Machine-learning estimates, not calculations

With surrogate r2SCAN+rVV10, we obtain for PtAs2(100) on NdOCl(001) a work of interfacial separation of 0.59 J m⁻².
Calculations on TiSi(210) on MgCN2(01-12) with surrogate r2SCAN+rVV10 (remark: this method failed a lab check: work of separation) yield a work of interfacial separation of 0.5 J m⁻².
With surrogate r2SCAN+rVV10, we obtain for Ta2GaC(0001) on CaMg2Bi2(10-11) (remark: this method failed a lab check: work of separation) a work of interfacial separation of 1.76 J m⁻².
With surrogate r2SCAN+rVV10, we obtain for MgAg(110) on NiTe2(0001) a work of interfacial separation of 1.24 J m⁻².